Machine-learning estimates, not calculations

ZrHfO4 (#7), zinc-hydrogen pair (Zn(Hf)–H(i)), ordered alloy | surrogate DFT-HSE06 | pairing energy for Zn(Hf)^0 + H(i)^+ → (Zn(Hf)–H(i))^+ (isolated defects minus complex) 0.66 eV
CuAu-type GaInAs2, nickel-tin pair (Ni(In)–Sn(In)), ordered alloy | ML-predicted DFT-HSE06 | pairing energy for EF at the CBM (isolated defects minus complex) 0.2 eV
rutile GeO2, B(i) migration, charge state +3 | surrogate DFT-HSE06 | migration barrier 1.02 eV
2H-WSe2, rhenium-sulfur pair (Re(W)–S(Se)) | ML-DFT-HSE06 (remark: shallow levels aren't counted) | Ec − ε(+/0) 0.45 eV